## Hf2IrBe (space group Fm-3m, No. 225)
ML-DFT-r2SCAN results
largest atomic moment: 0.189 μB